Machine-learning estimates, not calculations

We ran ML-predicted HSE06 on the complex formed by a Be interstitial defect and Cu-site Al in cuprite (copper(I) oxide) and found that its binding energy Eb for Fermi level in the middle of the gap (positive = bound) is -0.26 eV.

When the complex formed by a N self-interstitial and Al-site Re in wurtzite aluminum nitride is calculated with surrogate HSE06 (remark: shallow levels aren't counted), the (3+/2+) triple donor level above the valence band is 0.39 eV.

We ran ML-HSE06 on the complex formed by a vanadium interstitial defect and La-site In in A-type lanthana (remark: shallow levels aren't counted) and found that its (−/2−) double acceptor level above the valence band is 4.72 eV.

When the complex formed by C-site O and Si-site Mn in 3C-silicon carbide is calculated with ML-HSE06, the binding energy Eb for Mn_Si⁻ + O_C²⁺ → (Mn_Si–O_C)⁺ (positive = bound) is 2.17 eV.

When the complex formed by a F interstitial defect and O-site N in α-aluminum oxide is calculated with ML-estimated HSE06, the binding energy Eb for N_O³⁺ + Fᵢ⁺ → (N_O–Fᵢ)⁴⁺ (positive = bound) is 2 eV.

When the complex formed by an O self-interstitial and Zn-site Ta in monoclinic IGZO (space group P2/m, monoclinic) (atomically ordered alloy) is calculated with estimated HSE06 (remark: shallow levels aren't counted), the (3+/+) transition level above the valence band is 1.47 eV.

We ran ML-predicted HSE06 on the complex formed by Hf-site Mg and Hf-site Ca in orthorhombic hafnia (space group Pca2₁, orthorhombic) (remark: shallow levels aren't counted) and found that its (0/2−) transition level above the valence band is 1.33 eV.

When the complex formed by a Ni interstitial defect and a missing Y atom in cubic yttria is calculated with ML-estimated HSE06 (remark: shallow levels aren't counted), the (2+/+) double donor level above the valence band is 0.9 eV.

When Al on Ga's site next to interstitial Cu in wurtzite GaN (space group P63mc) is calculated with estimated HSE06, the binding energy Eb for Fermi level at the valence band maximum (positive = bound) is 0.02 eV.

When Co diffusing interstitially in ordered zinc-blende In₀.₅Ga₀.₅As (charge state +2) is calculated with ML-estimated HSE06, the migration barrier is 0.56 eV.

We ran ML-estimated HSE06 on the complex formed by Ti-site Sn and O-site N in anatase (titanium dioxide) (remark: shallow levels aren't counted) and found that its (5+/−) transition level above the valence band is 2.13 eV.

When the complex formed by a Pd substitutional and an Ag substitutional in silicon-I is calculated with ML-estimated HSE06, the binding energy Eb for Ag_Si⁰ + Pd_Si⁰ → (Ag_Si–Pd_Si)⁰ (positive = bound) is 1.58 eV.

We ran ML-estimated HSE06 on Ru diffusing interstitially in ordered zinc-blende Si₀.₅Ge₀.₅ (charge state +1) and found that its migration barrier is 1.02 eV.

When vacancy-mediated Fe diffusion on the In sublattice in bixbyite indium(III) oxide (charge state -2) is calculated with ML-predicted HSE06, the migration barrier is 2.08 eV.

We ran ML-r2SCAN on Fe diffusing interstitially in bulk 2H-tungsten diselenide (charge state +1) and found that its migration barrier is 0.88 eV.

We ran ML-estimated HSE06 on the complex formed by Zr-site Y and Zr-site Re in monoclinic zirconium dioxide and found that its binding energy Eb for Re_Zr²⁻ + Y_Zr⁻ → (Re_Zr–Y_Zr)³⁻ (positive = bound) is -0.31 eV.

When O on Ge's site next to a vacancy of Ge in alpha-quartz GeO2 (space group P3121) is calculated with estimated HSE06, the binding energy Eb for O_Ge⁰ + V_Ge⁰ → (O_Ge–V_Ge)⁰ (positive = bound) is 1.63 eV.

When the complex formed by a missing O atom and Si-site W in sinoite (disilicon dinitride oxide) is calculated with ML-HSE06, the binding energy Eb for W_Si⁻ + V_O⁻ → (W_Si–V_O)²⁻ (positive = bound) is 2.11 eV.

When the complex formed by B-site Ca and B-site C in c-boron nitride is calculated with ML-estimated HSE06 (remark: shallow levels aren't counted), the (+/0) donor level above the valence band is 0.65 eV.

When the complex formed by O-site Si and Sn-site Mg in cassiterite (tin dioxide) is calculated with ML-estimated HSE06 (remark: shallow levels aren't counted), the (2+/0) transition level above the valence band is 2.45 eV.

We ran surrogate HSE06 on the complex formed by a H interstitial defect and a P substitutional in cubic carbon (space group Fd-3m, cubic) and found that its binding energy Eb for P_C⁺ + Hᵢ⁰ → (P_C–Hᵢ)⁺ (positive = bound) is -0.22 eV.

We ran surrogate HSE06 on the complex formed by an O self-interstitial and a N interstitial defect in α-quartz silica (space group P3₂21, trigonal) and found that its binding energy Eb for Fermi level in the middle of the gap (positive = bound) is 2.68 eV.

We ran ML-HSE06 on the complex formed by Ga-site Zr and Ga-site Mo in β-gallium(III) oxide (space group C2/m, monoclinic) and found that its binding energy Eb for neutral pair from neutral constituents (positive = bound) is 0.08 eV.

When S on N's site next to interstitial H in beta-Si3N4 (space group P63/m) is calculated with ML-HSE06, the binding energy Eb for Fermi level at the conduction band minimum (positive = bound) is -0.27 eV.

We ran estimated HSE06 on the complex formed by Sn-site Ti and O-site Ga in α-tin monoxide (space group P4/nmm, tetragonal) and found that its binding energy Eb for Ga_O⁻ + Ti_Sn⁰ → (Ga_O–Ti_Sn)⁻ (positive = bound) is 0.2 eV.

When Hf on Ga's site next to Te on As's site in zinc-blende GaAs (space group F-43m) is calculated with ML-estimated HSE06, the binding energy Eb for Hf_Ga⁺ + Te_As⁺ + 2 e⁻ → (Hf_Ga–Te_As)⁰ (positive = bound) is -0.08 eV.

We ran surrogate HSE06 on the complex formed by a H interstitial defect and P-site Ga in zinc-blende indium phosphide (space group F-43m, cubic) and found that its binding energy Eb for Ga_P⁺ + Hᵢ⁺ → (Ga_P–Hᵢ)²⁺ (positive = bound) is 0.38 eV.

We ran ML-estimated HSE06 on the complex formed by a missing Se atom and Zn-site Ca in zinc-blende ZnSe and found that its binding energy Eb for Ca_Zn⁰ + V_Se⁰ → (Ca_Zn–V_Se)⁰ (positive = bound) is 0.56 eV.

When the complex formed by Zn-site Nb and Zn-site Li in cubic zinc sulphide is calculated with ML-HSE06, the binding energy Eb for Li_Zn⁻ + Nb_Zn⁰ → (Li_Zn–Nb_Zn)⁻ (positive = bound) is 0.09 eV.

We ran ML-HSE06 on Ba on Zn's site next to C on O's site in wurtzite ZnO (space group P63mc) (remark: shallow levels aren't counted) and found that its (4+/2+) transition level above the valence band is 0.58 eV.

When Y on Si's site next to a vacancy of Si in HfSiO4 (space group I41/amd) is calculated with estimated HSE06, the binding energy Eb for Y_Si⁻ + V_Si⁻ → (Y_Si–V_Si)²⁻ (positive = bound) is 0.7 eV.

We ran ML-HSE06 on Li on Zr's site next to interstitial O in HfZrO4 (space group Pc) (an ordered alloy) and found that its binding energy Eb for Li_Zr⁰ + Oᵢ⁺ → (Li_Zr–Oᵢ)⁺ (positive = bound) is 2.14 eV.